Estimated by a model fitted to DFT

cubic BN, F-on-N substitution adjacent to a Mg-on-B substitution / estimated HSE06 (remark: shallow levels aren't counted) / acceptor ionization energy (0/−) 4.52 eV